Crystal; Functional; Interface energy [J/m²]
HfSi/O-terminated diamond(110); ML-DFT (r2SCAN); -2.9
Au/AlP(001); ML-DFT (r2SCAN); 0.5
Pd on 4H-SiC(0001); ML-DFT (r2SCAN); -0.7
HfPt3/InGaAs2(001); ML-DFT (r2SCAN); 1.2
Ta2AlC/Ge(111); ML-DFT (r2SCAN); 0.6
ScAs/AlSb(110); ML-DFT (r2SCAN); 0.9
Ti2Ga on Si(001), with segregated P; ML-DFT (r2SCAN); 0.2
ZrAg/ZnO(0001); ML-DFT (r2SCAN); -3.3
Ta2Ni/GaN(0001); ML-DFT (r2SCAN); 0.8
ZrPt3/AlGaN2(000-1); ML-DFT (r2SCAN); 1.8
Co2Si/AlN(0001); ML-DFT (r2SCAN); 2.6
La4Rh3/O-terminated diamond(111); ML-DFT (r2SCAN); -5.3
Re on Si(111), with segregated In; ML-DFT (r2SCAN); 1.0
Ta5Sb4/Si(100); ML-DFT (r2SCAN); 1.1
ScNi2/Si(100), with Ir segregation; ML-DFT (r2SCAN); -0.4
Ca2In on ZnS(001); ML-DFT (r2SCAN); -2.2
VP4 on InGaP2(001); ML-DFT (r2SCAN); 1.0
TiGa3/BAs(110); ML-DFT (r2SCAN); 1.3
AuAl2/AlGaN2(000-1); ML-DFT (r2SCAN); 1.2
HfIr3/Ge(110); ML-DFT (r2SCAN); 0.6
FeGe on Cd2SeTe(001); ML-DFT (r2SCAN); 1.4
Ti5Si3/N-terminated diamond(110); ML-DFT (r2SCAN); 4.7
Cr3Si on SiGe(110); ML-DFT (r2SCAN); 1.9
Re3B/Ga2AsP(001); ML-DFT (r2SCAN); 1.8